monoclinic Be₃K₄O₅ (C2/c) | ML-r2SCAN meta-GGA | optical permittivity ε_opt 2.56